- amorphous HfO2 with a crystalline PdNb metal gate, with 4.5 interfacial O atoms per nm²: ML-DFT-r2SCAN (remark: a learned potential made the glass) unrelaxed work of separation 3.30 J m-2
- amorphous ZrO2 with a crystalline IrNi metal gate: ML-DFT-r2SCAN (remark: a learned potential made the glass) unrelaxed work of separation 1.62 J m-2
- amorphous HfO2 with a crystalline ReAlN2 metal gate: ML-DFT-r2SCAN (remark: a learned potential made the glass) unrelaxed work of separation 2.74 J m-2
- amorphous Al2O3 with a Bi3Zr metal gate: ML-DFT-r2SCAN (remark: a learned potential made the glass) unrelaxed work of separation 0.42 J m-2
- amorphous HfSiO4 with a crystalline Mo3AlN4 metal gate, with 7 interfacial O atoms per nm²: ML-DFT-r2SCAN (remark: a learned potential made the glass) unrelaxed work of separation 2.50 J m-2
- Ni3Mo on amorphous Al2O3 with 2 O/nm² between them: ML-DFT-r2SCAN (remark: a learned potential made the glass) unrelaxed work of separation 1.93 J m-2
- amorphous Al2O3 with a BaCu metal gate: ML-DFT-r2SCAN (remark: a learned potential made the glass) unrelaxed work of separation 2.09 J m-2
- Zr3Sc on amorphous SiO2: ML-DFT-r2SCAN (remark: a learned potential made the glass) unrelaxed work of separation 3.39 J m-2
- amorphous HfO2 with a Ru3Cr metal gate, with 2 interfacial O atoms per nm²: ML-DFT-r2SCAN (remark: a learned potential made the glass) unrelaxed work of separation 2.31 J m-2
- amorphous HfO2 with a crystalline Zr3ScN4 metal gate, with 7 interfacial O atoms per nm²: ML-DFT-r2SCAN (remark: a learned potential made the glass) unrelaxed work of separation 4.56 J m-2
- amorphous SiO2 with a TaOs metal gate: ML-DFT-r2SCAN (remark: a learned potential made the glass) unrelaxed work of separation 2.05 J m-2
- amorphous HfSiO4 with a Cu3Ti metal gate: ML-DFT-r2SCAN (remark: a learned potential made the glass) unrelaxed work of separation 1.42 J m-2
- amorphous HfSiO4 with an AuLa metal gate, with 2 interfacial O atoms per nm²: ML-DFT-r2SCAN (remark: a learned potential made the glass) unrelaxed work of separation 2.23 J m-2
- amorphous HfO2 with a largely disordered IrPb metal gate: ML-DFT-r2SCAN (remark: a learned potential made the glass) unrelaxed work of separation 0.55 J m-2
- amorphous HfSiO4 with a Ca3Zn metal gate: ML-DFT-r2SCAN (remark: a learned potential made the glass) unrelaxed work of separation 2.68 J m-2
- amorphous ZrO2 with a crystalline Ti3HfC4 metal gate, with 4.5 interfacial O atoms per nm²: ML-DFT-r2SCAN (remark: a learned potential made the glass) unrelaxed work of separation 4.35 J m-2
- amorphous SiO2 with an AlLa metal gate: ML-DFT-r2SCAN (remark: a learned potential made the glass) unrelaxed work of separation 2.12 J m-2
- amorphous HfO2 with a Zr3Co metal gate: ML-DFT-r2SCAN (remark: a learned potential made the glass) unrelaxed work of separation 3.51 J m-2
- amorphous Al2O3 with a Ga3Nb metal gate: ML-DFT-r2SCAN (remark: a learned potential made the glass) unrelaxed work of separation 0.68 J m-2
- amorphous HfSiO4 with an IrOs metal gate: ML-DFT-r2SCAN (remark: a learned potential made the glass) unrelaxed work of separation 1.04 J m-2
- NiSr on amorphous SiO2: ML-DFT-r2SCAN (remark: a learned potential made the glass) unrelaxed work of separation 2.11 J m-2
- amorphous ZrO2 with a crystalline Ru3Si metal gate: ML-DFT-r2SCAN (remark: a learned potential made the glass) unrelaxed work of separation 1.62 J m-2
- amorphous HfSiO4 with a crystalline Ta3Zr metal gate: ML-DFT-r2SCAN (remark: a learned potential made the glass) unrelaxed work of separation 2.58 J m-2
- GaNb on amorphous Al2O3 with 7 O/nm² between them: ML-DFT-r2SCAN (remark: a learned potential made the glass) unrelaxed work of separation 2.31 J m-2